| Formula | Space group | Case | Method | Remark | Result |
|---|---|---|---|---|---|
| CoGe(100) grown on YF3(010) | - | - | ML-r2SCAN+rVV10 | this method failed a lab check | work of separation 0.5 J/m² |
| CsBr2F | P4/mmm | - | ML-r2SCAN+rVV10 | - | bulk modulus 19 GPa |
| hexagonal Hf6Zr3Co2N4 | P-6m2 | - | ML-DFT (r2SCAN) | - | bulk modulus 179 GPa |
| hexagonal Sc | P63/mmc | single copper impurity atom | ML-DFT (r2SCAN) | - | heat of solution from its element 0.2 eV |